# Approximate values from a learned model for real and hypothetical materials (not simulated directly)

Ce2 Ge1 Y1(0 1 0) surface [No. 63]; ML-LDA; surface energy: 0.98 J m⁻²
Im-3m W(110) on Fm-3m CrN(100); ML-r²SCAN+rVV10 (remark: this method failed a lab check); W_sep: 3.48 J m⁻²
Cu(111) on a Ta-terminated 211 MAX-structured Ta2AlC(0001) substrate; ML-r²SCAN+rVV10 (remark: this method failed a lab check); W_sep: 4.43 J m⁻²
La1 Sn1 Zr1 [No. 139]; ML-r2SCAN; estimated band gap: 0.00 eV
As2 Sn1 Sr1 [No. 122]; ML-r²SCAN+rVV10; estimated band gap: 0.65 eV
anti-K2NiF4-type Ca4P2O(001) covered by trigonal La2O3(0001); ML-r²SCAN+rVV10 with HSE06 band edges; valence band discontinuity ΔEv (positive if higher in the film): -2.68 eV
glassy Ni68Ir19Ta13 (at.%); ML-r2SCAN (remark: a learned potential made the glass); energy of formation from the elements: -0.03 eV atom⁻¹
F1 Mg1 Sc1 Y2 [No. 123], Mg–Sc exchange defect, charge: 0; ML-r2SCAN; energy required to interchange two atoms on nearby lattice sites: 0.55 eV
amorphous Sb7Se81S12; ML-r²SCAN with HSE06's shift (remark: a learned potential made the glass; this method failed a lab check); estimated Tauc-plot optical bandgap: 1.40 eV
C3 Ru12 Sc4(0 0 1) surface [No. 123]; ML-RPBE; H adsorption energy (RPBE): -0.65 eV
CaGa2P2 [P2/m], O on P's site; ML-HSE06 (remark: further charges may be stable); trap level Et − Ev (0/1-): 0.50 eV
Fe3 Ge3 K3 Ni2 O13 [No. 2]; ML-HSE06; estimated band gap: 1.64 eV